Surrogate-model predictions

Task: estimate the ML-predicted r2SCAN+rVV10 result for HoTl(100) on top of lanthanum zirconate (110) (remark: this method failed a lab check: work of separation).
Answer: work of separation per unit area 1.5 J/m^2

Task: estimate the ML-predicted r2SCAN+rVV10 result for the rhodium(001)/4H-type silicon carbide (11−20) interface (remark: this method failed its lab check).
Answer: interface separation energy 4.3 J/m^2

Q: What does ML-predicted r2SCAN+rVV10 give for Pm-3m NbIr3(111) on P6/mmm La10Si8O3(10-10)?
A: The work of separation per unit area is 3.3 J/m^2.

Q: What does ML-predicted r2SCAN+rVV10 give for Co$_{2}$FeAl(111) on top of aluminum(100)?
A: The work of separation per unit area is 4.2 J/m^2.

Q: What does ML-predicted r2SCAN+rVV10 give for aluminum diboride (0001) on top of zinc thiogallate (100) (remark: this method failed a lab check: work of separation)?
A: The work of separation per unit area is 0.9 J/m^2.

Q: What does ML-predicted r2SCAN+rVV10 give for Ta$_{2}$Se(001) on top of ditantalum nitride (10-10)?
A: The work of separation per unit area is 1.5 J/m^2.

Q: What does ML-predicted r2SCAN+rVV10 give for LaMg(100) on top of magnesium oxide (100) (remark: this method failed a lab check: work of separation)?
A: The work of separation per unit area is 0.4 J/m^2.

Q: What does ML-predicted r2SCAN+rVV10 give for zirconium(0001) on top of tin(100)?
A: The work of separation per unit area is 3.2 J/m^2.

Q: What does ML-predicted r2SCAN+rVV10 give for Co$_{2}$FeGa(100) on top of magnesium indium sulfide (100) (remark: this method failed a lab check: work of separation)?
A: The work of separation per unit area is 1.9 J/m^2.

Task: estimate the ML-predicted r2SCAN+rVV10 result for platinum manganese (110) on top of Y$_{2}$BiO$_{2}$(103).
Answer: work of separation per unit area 1.8 J/m^2

Q: What does ML-predicted r2SCAN+rVV10 give for platinum(100) on top of KYS$_{2}$(10-14) (remark: this method failed a lab check: work of separation)?
A: The work of separation per unit area is 1.7 J/m^2.

Q: What does ML-predicted r2SCAN+rVV10 give for Cmcm VB(010) on Pm-3m ScPt3(110)?
A: The work of separation per unit area is 5.5 J/m^2.

Task: estimate the ML-predicted r2SCAN+rVV10 result for strontium bismuth tantalate (100) on top of K$_{3}$OI(100).
Answer: work of separation per unit area 2 J/m^2

Q: What does ML-predicted r2SCAN+rVV10 give for tin telluride (100) on top of phosphorus(010)?
A: The work of separation per unit area is 0.4 J/m^2.

Q: What does ML-predicted r2SCAN+rVV10 give for monoclinic HZO(001) [ferroelectric hafnia (100)] on top of potassium fluoride (100)?
A: The work of separation per unit area is 0.8 J/m^2.

Q: What does ML-predicted r2SCAN+rVV10 give for vanadium dihydride (111) on top of Zr$_{3}$AlN(001)?
A: The work of separation per unit area is 2.4 J/m^2.

Q: What does ML-predicted r2SCAN+rVV10 give for the calcium(111)/Sr-terminated strontium hafnate (101) interface (remark: this method failed a lab check: a work of adhesion's change between two substrates)?
A: The interface separation energy is 1 J/m^2.

Task: estimate the ML-predicted r2SCAN+rVV10 result for Fm-3m Co(111) on I4/mmm TaNi2(110).
Answer: work of separation per unit area 4.6 J/m^2

Task: estimate the ML-predicted r2SCAN+rVV10 result for zirconium digermanide (010) on top of palladium disulfide (001) (remark: this method failed a lab check: work of separation).
Answer: work of separation per unit area 1.7 J/m^2

Q: What does ML-predicted r2SCAN+rVV10 give for Pd$_{3}$Sn(110) on top of aluminum arsenide (110) (remark: this method failed a lab check: work of separation)?
A: The work of separation per unit area is 2 J/m^2.

Q: What does ML-predicted r2SCAN+rVV10 give for Zr$_{5}$Al$_{3}$C(10-10) on top of SRO(010)?
A: The work of separation per unit area is 4.3 J/m^2.

Q: What does ML-predicted r2SCAN+rVV10 give for magnesium(0001) on top of manganese telluride (0001) (remark: this method failed a lab check: work of separation)?
A: The work of separation per unit area is 0.7 J/m^2.

Q: What does ML-predicted r2SCAN+rVV10 give for zirconium dihydride (101) on top of strontium oxide (100) (remark: this method failed a lab check: work of separation)?
A: The work of separation per unit area is 0.5 J/m^2.

Task: estimate the ML-predicted r2SCAN+rVV10 result for AuSn(0001) on top of PbTi$_{3}$O$_{7}$(100) (remark: this method failed a lab check: work of separation).
Answer: work of separation per unit area 0.7 J/m^2